| crystal | symmetry | theory | enthalpy of formation [eV/atom] |
|---|---|---|---|
| SrPdTl₂ | Cmcm | ML-r2SCAN | -0.52 |